Calculated results with some random noise added

compound	system	method	binding energy E_b for C_As (q = -1) + C_As (q = -1) → (C_As-C_As) (q = -2) (positive if bound) [eV]
zinc-blende gallium arsenide	complex formed by a C-on-As substitution and a C-on-As substitution	approximate HSE06	-0.54